Estimated by a model fitted to DFT

[ML-predicted HSE06] monoclinic hafnium oxide, complex of a N interstitial defect and a N atom occupying an O lattice site (Nᵢ–N(O)) (remark: shallow levels aren't counted): transition level above valence band (+1/0) = 2.42 eV
[ML-HSE06] rutile TiO2 (P42/mnm), Ag on Ti's site next to Zr on Ti's site (remark: shallow levels aren't counted): transition level above valence band (+1/0) = 0.3 eV
[ML-estimated HSE06] α-quartz SiO2 (P3221), Ba on Si's site next to Sn on Si's site (remark: shallow levels aren't counted): transition level above valence band (+2/+1) = 0.49 eV
[ML-HSE06] α-alumina (R3̄c), complex of a H interstitial defect and a Cd atom occupying an Al lattice site (Hᵢ–Cd(Al)) (remark: shallow levels aren't counted): transition level above valence band (+1/0) = 0.57 eV
[estimated HSE06] gallium nitride, complex of a W atom occupying a Ga lattice site and a La atom occupying a Ga lattice site (W(Ga)–La(Ga)) (remark: shallow levels aren't counted): transition level above valence band (+3/+2) = 1.26 eV
[ML-predicted HSE06] MgO (Fm-3m), C on O's site next to Na on Mg's site (remark: shallow levels aren't counted): transition level above valence band (+2/+1) = 2.12 eV
[estimated HSE06] c-indium oxide, complex of an O monovacancy and a Zn atom occupying an In lattice site (V(O)–Zn(In)) (remark: shallow levels aren't counted): transition level above valence band (+2/+1) = 0.22 eV
[surrogate HSE06] α-quartz GeO2 (P3121), Be on Ge's site next to Se on O's site (remark: shallow levels aren't counted): transition level above valence band (+3/+2) = 0.73 eV
[ML-predicted HSE06] β-gallium oxide (C2/m), complex of interstitial O and a N atom occupying an O lattice site (Oᵢ–N(O)) (remark: shallow levels aren't counted): transition level above valence band (0/-1) = 2.54 eV
[ML-predicted HSE06] monoclinic zirconia, complex of a N atom occupying an O lattice site and a Mo atom occupying a Zr lattice site (N(O)–Mo(Zr)) (remark: shallow levels aren't counted): transition level above valence band (+1/0) = 3.25 eV
[ML-predicted HSE06] cubic diamond (carbon), complex of P on a lattice site and Ca on a lattice site (P(C)–Ca(C)) (remark: shallow levels aren't counted): transition level above valence band (+1/0) = 2.21 eV
[surrogate HSE06] hexagonal boron nitride, complex of a Be interstitial defect and a La atom occupying a B lattice site (Beᵢ–La(B)) (remark: shallow levels aren't counted): transition level above valence band (+2/+1) = 2.62 eV
[estimated HSE06] β-silicon nitride, complex of a Zn atom occupying a Si lattice site and a Ti atom occupying a Si lattice site (Zn(Si)–Ti(Si)) (remark: shallow levels aren't counted): transition level above valence band (0/-1) = 0.8 eV
[estimated HSE06] zincblende SiGe, complex of a N interstitial defect and a Ga atom occupying a Si lattice site (Nᵢ–Ga(Si)), ordered alloy structure (remark: shallow levels aren't counted): transition level above valence band (-1/-2) = 1.01 eV
[estimated HSE06] IGZO (P2/m), complex of a Ga monovacancy and a S atom occupying an O lattice site (V(Ga)–S(O)), ordered alloy structure (remark: shallow levels aren't counted): transition level above valence band (+2/+1) = 1.42 eV
[estimated HSE06] rutile tin dioxide (P4₂/mnm), complex of a Cu interstitial defect and a Ge atom occupying a Sn lattice site (Cuᵢ–Ge(Sn)) (remark: shallow levels aren't counted): transition level above valence band (+3/+2) = 0.12 eV